A fitted model's guesses for known or invented materials (not simulated directly)

Crystal  Space group  System  Method  Remark  Result
Sc2FeZn6  C2/m  (31-1) surface  ML-r2SCAN  -  surface energy σ 1.32 J/m2
tetragonal intermetallic Pd2Zr2Zn  I4/mmm  -  ML-r2SCAN  -  bulk elastic modulus 142 GPa
crystalline Hf3TcN4 on an amorphous HfO2 substrate  -  -  ML-r2SCAN  a learned potential made the glass; this method failed a lab check  effective work function 3.98 eV
SrHfS3  Pnma  Ag on Sr's site  ML-HSE06  further charges may be stable  (0/1+) defect level above the top of the valence band 0.37 eV